Values estimated by a neural network for known or invented materials (not first-principles results):

Compound & Symmetry & Case & Theory & Remark & Result \\
\hline
Cr$_{2}$Ga$_{3}$As$_{3}$RuSe$_{7}$ & R$\bar{3}$, rhombohedral & - & ML-r2SCAN shifted to the HSE06 gap & - & refractive index at 589 nm 3.96 \\
Sc2AlZn4InGa4 & P-1 & - & ML-r2SCAN meta-GGA & - & real part of the dielectric function at 633 nm -8.2 \\
Zn$_{2}$Sn$_{2}$AsP$_{3}$ & C2, monoclinic & at 300 K & ML-r2SCAN meta-GGA & - & κ$_{ph}$ ∥ c 27.9 W/mK \\
Sc$_{2}$Pd$_{4}$GaGe & Amm2, orthorhombic & - & ML-r2SCAN meta-GGA & - & Young's modulus E 131 GPa \\
Y3FeInO7 & P63 & - & ML-r2SCAN meta-GGA & - & density 5.64 g cm⁻³ \\
NaPt3B & P6/mmm & - & ML-r2SCAN meta-GGA & probably metallic, and in good metals electrons carry most of the heat & κ$_{L}$,min 0.705 W/mK \\
amorphous Si60Ti40 oxide & - & - & ML-r2SCAN+rVV10 & a learned potential made the glass & average cation CN 4.30 \\
Sr$_{6}$AuO$_{2}$ & C2/c, monoclinic & - & ML-r2SCAN+rVV10 & - & cohesive energy 3.74 eV/atom \\
Ga5Te & Cmmm & - & ML-r2SCAN meta-GGA & - & interband imaginary permittivity ε″ at 1 eV 74 \\
TbNi12Pt6 & R-3m & - & ML-r2SCAN meta-GGA & - & lowest principal unscreened plasma frequency 3.35 eV \\
NbRh(103) slab & P4/mmm, tetragonal & - & ML-r2SCAN meta-GGA & - & directionally averaged tensile surface stress 2.26 N/m \\
Pu$_{3}$CuSiS$_{7}$ & P6$_{3}$, hexagonal & - & ML-r2SCAN meta-GGA & - & J$_{s}$ 0.666 T \\
Ti$_{6}$GeC$_{3}$ & P3, trigonal & - & ML-r2SCAN meta-GGA & - & elastic constant C$_{13}$ 97 GPa \\
Si$_{3}$Cu$_{7}$Pt$_{4}$ & C2/m, monoclinic & - & ML-r2SCAN meta-GGA & - & intensity reflection coefficient at 450 nm 50.6 % \\
Ru$_{2}$I$_{3}$Cl & P2$_{1}$/c, monoclinic & - & ML-r2SCAN+U+rVV10 & - & E(VB) − E(VB−1) in the spin channel of the valence-band maximum 0.006 eV \\
Au$_{2}$Fe$_{5}$Si & Pbam, orthorhombic & - & ML-r2SCAN meta-GGA & - & reflectivity at the dip 50.1 % \\